Estimates, from a fitted model

Columns: ML-estimated band gap [eV]; ML-estimated maximum zone-centre phonon frequency [cm⁻¹]; ML-estimated shear modulus G [gigapascals]; ML-estimated Young's modulus [GPa]
OTe$_2$ is 1.26 441 18.5 45.9
NaPr0.92Nd0.08O2 is 4.54 507 45.5 115
SnZr0.83Ti0.17Se3 is 0.87 274 18.3 44.6
CaSe$_{0.1}$S$_{0.9}$ is 4.28 272 41.8 99
YBSO$_2$ (Cmc2$_1$) is 4.10 1486 24.6 65
Sn7S16Au4 is 1.44 351 21.4 55
copper gallium indium telluride CuGa$_{0.75}$In$_{0.25}$Te$_2$ is 1.21 210 23.4 61
IMn$_2$P$_3$ is 0.96 449 37.9 92
NaTbHg$_3$Te$_3$Se$_2$ is 1.04 211 14.2 36.5
cesium ruthenium scandium selenide CsRu$_3$ScSe$_8$ is 0.47 300 22.1 58
CsCoBr$_{1.74}$Cl$_{1.26}$ is 3.11 280 7.5 19.8
zinc cobalt sulfide Zn$_{0.96}$Co$_{0.04}$S is 3.49 321 32.0 86
Cu$_{1.95}$ZnGe$_{0.185}$Ti$_{0.185}$Si$_{0.64}$O$_4$ is 2.49 937 35.8 96
K2BaSiS4 is 4.23 550 13.3 32.8
Cs$_8$Sr$_2$CaNi$_2$P$_6$ is 0.94 382 9.1 24.2
CaMn(PO4)2 is 2.10 1160 50.1 123